Y2B4O9 in P-1, (010) surface, from the bulk band edges by ML-HSE06 hybrid DFT → ionization potential (IP) 7.95 eV
Cr$_{3}$SnP$_{2}$O$_{15}$ (11$\bar{1}$) in No. 2, from the bulk band edges by ML-HSE06 hybrid DFT → ionization potential (IP) 8.88 eV
Ag$_{2}$CdSiSeS$_{3}$ (101) in No. 7, from the bulk band edges by ML-r2SCAN+rVV10 → ionization potential (IP) 5.88 eV
Cd$_{2}$Cu(TaO$_{4}$)$_{2}$ (20$\bar{1}$) in No. 12, from the bulk band edges by ML-HSE06 hybrid DFT → ionization potential (IP) 6.97 eV
CuNiCr$_{2}$O$_{8}$ (100) in No. 12, from the bulk band edges by ML-r2SCAN+U → ionization potential (IP) 7.92 eV
BaZn$_{3}$O$_{4}$ (213) in No. 121, from the bulk band edges by ML-r2SCAN meta-GGA → ionization potential (IP) 4.50 eV
ZnInPS (11$\bar{2}$0) in No. 160, from the bulk band edges by ML-r2SCAN meta-GGA → ionization potential (IP) 5.40 eV
C$_{5}$H$_{9}$NO$_{5}$Rh (110) in No. 2, from the bulk band edges by ML-HSE06 hybrid DFT → ionization potential (IP) 6.29 eV
PtN$_{2}$Se$_{2}$ (021) in No. 12, from the bulk band edges by ML-r2SCAN meta-GGA → ionization potential (IP) 5.73 eV
VIrGe (100) in No. 216, from the bulk band edges by ML-r2SCAN meta-GGA → ionization potential (IP) 4.67 eV
Cu$_{2}$CdTiS$_{4}$ (110) in No. 31, from the bulk band edges by ML-HSE06 hybrid DFT → ionization potential (IP) 5.82 eV
Na2Cu2Hf4O11 in P-1, (01-1) surface, from the bulk band edges by ML-HSE06 hybrid DFT → ionization potential (IP) 6.69 eV
CaScBO$_{4}$ (211) in No. 62, from the bulk band edges by ML-r2SCAN meta-GGA → ionization potential (IP) 6.39 eV
In$_{8}$AsP$_{7}$ (10$\bar{1}$) in No. 6, from the bulk band edges by ML-HSE06 hybrid DFT → ionization potential (IP) 5.48 eV
Ag2HgGeSe3S in Cm, (010) surface, from the bulk band edges by ML-r2SCAN+rVV10 → ionization potential (IP) 5.78 eV
CuHgSbSe3 in Cc, (20-1) surface, from the bulk band edges by ML-HSE06 hybrid DFT → ionization potential (IP) 5.38 eV
Sr$_{2}$C$_{2}$Te$_{6}$ (010) in No. 14, from the bulk band edges by ML-r2SCAN meta-GGA → ionization potential (IP) 4.85 eV
Mo2N2Se in P63/mmc, (10-12) surface, from the bulk band edges by ML-r2SCAN meta-GGA → ionization potential (IP) 4.65 eV
C$_{14}$H$_{6}$S$_{4}$ (10$\bar{1}$) in No. 15, from the bulk band edges by ML-r2SCAN+rVV10 → ionization potential (IP) 5.24 eV
SnPb$_{2}$F$_{6}$ (01$\bar{1}$2) in No. 164, from the bulk band edges by ML-r2SCAN+rVV10 → ionization potential (IP) 5.88 eV
SmNb$_{5}$O$_{12}$ (10$\bar{1}$7) in No. 166, from the bulk band edges by ML-HSE06 hybrid DFT (remark: 4f levels left out) → ionization potential (IP) 5.17 eV
MgCd$_{7}$Se$_{8}$ (100) in No. 216, from the bulk band edges by ML-HSE06 hybrid DFT → ionization potential (IP) 6.06 eV
Na2GePSeO7 in P1, (100) surface, from the bulk band edges by ML-r2SCAN meta-GGA → ionization potential (IP) 6.46 eV
GaIn$_{3}$P$_{2}$S$_{2}$ (114) in No. 115, from the bulk band edges by ML-r2SCAN meta-GGA → ionization potential (IP) 5.32 eV